Q: What does ML-r2SCAN give for Sn4Ga4Y3 (Immm, no. 71)?
A: The wavelength at the reflectance minimum is 474 nm.

Task: estimate the ML-r2SCAN+rVV10 result for amorphous hafnium aluminum oxynitride (Al/(Hf+Al) = 0.22, N/(N+O) = 0.21) (remark: a learned potential made the glass).
Answer: cation coordination number (mean) 5.82

Q: What does ML-r2SCAN give for RuCoTiSc (P4mm, no. 99)?
A: The product of resistivity and mean free path is 20.8 ×10⁻¹⁶ Ω m².

Task: estimate the ML-r2SCAN+rVV10 result for InGeS (R-3m) (at 300 K).
Answer: median τ of heat-carrying phonons 42 ps

Task: estimate the ML-r2SCAN+rVV10 result for a tetragonal In2S3 (001)/trigonal BaMg2Bi2 (0001) junction.
Answer: closest atomic contact across the interface 2.44 Å

Q: What does ML-r2SCAN give for LaCuAl3 (Amm2)?
A: The spin polarisation P(E_F) is 1 %.

Task: estimate the ML-r2SCAN result for Au4Mg2ScSr (P4/mmm, no. 123).
Answer: minimum unscreened plasma energy over polarizations 5.29 eV

Task: estimate the ML-r2SCAN+rVV10 result for Si2Ga (I4/mmm).
Answer: density of states at the Fermi energy including spin-orbit interaction 0.235 per eV per atom

Q: What does ML-revTPSS give for Fe2KP2 (I4/mmm, no. 139)?
A: The density is 4.04 g/cm³.

Q: What does ML-r2SCAN give for FePd4Y5 (P-1, no. 2)?
A: The real permittivity ε′ at 633 nm is -4.0.

Task: estimate the ML-r2SCAN+rVV10 result for the (012) surface of CuLa6NaGe2Se14 (P-1, no. 2).
Answer: filled surface-state level above E_v 0.259 eV

Task: estimate the ML-r2SCAN result for ThBa3O5 (P4/nmm, no. 129).
Answer: density 6.72 g/cm³

Task: estimate the ML-r2SCAN result for Pt6Ni12As (R-3, no. 148).
Answer: cohesive energy 4.95 eV per atom

Task: estimate the ML-r2SCAN+rVV10 with HSE06 band edges result for I4/mmm Ba3In2O6(001) on Cc Ga2Se3(010), fit 2.
Answer: CBO (Ba3In2O6 relative to Ga2Se3) -1.14 eV

Task: estimate the ML-r2SCAN+SOC result for YPoI (Pmmn, no. 59).
Answer: SOC-induced valence-band spin splitting 0.00 meV

Task: estimate the ML-HSE06 result for KCaAlF6 (Imma).
Answer: refractive index 1.368

Task: estimate the ML-r2SCAN result for GaMnV2 (Immm, no. 71).
Answer: lowest bulk plasmon energy 17.8 eV

Task: estimate the ML-r2SCAN result for InTlMgS3O (P-1, no. 2).
Answer: highest Γ-point LO phonon wavenumber 666 cm-1

Task: estimate the ML-r2SCAN+rVV10 result for a-Ge0.65Te0.22Sn0.13 (remark: a learned potential made the glass).
Answer: average coordination number 3.6

Task: estimate the ML-r2SCAN+rVV10 shifted to the HSE06 gap result for RbSr2BiO5 (Immm).
Answer: photon energy hν at the 1 per micron onset of direct absorption 3.33 eV

Task: estimate the ML-r2SCAN shifted to the HSE06 gap result for AlSr2O3F (P4/nmm, no. 129).
Answer: theoretical maximum power conversion efficiency of a 0.5 μm thick solar cell from direct absorption 0.0 %

Task: estimate the ML-r2SCAN result for a neutral neodymium vacancy in Nd2SiO5 (P21/c, no. 14) (in the neodymium-rich limit).
Answer: unrelaxed E_form 15.4 eV

Task: estimate the ML-HSE06+SOC result for In0.875Ga0.125As0.4375P0.5625/In0.1875Ga0.8125As0.5625Sb0.4375 on InP(001).
Answer: estimated E_g(In0.1875Ga0.8125As0.5625Sb0.4375) 0.559 eV

Task: estimate the ML-r2SCAN result for Ir5RhMg2B2 (P4/mbm, no. 127).
Answer: energy gain of the FM state over the most stable alternative spin configuration -5 meV per magnetic atom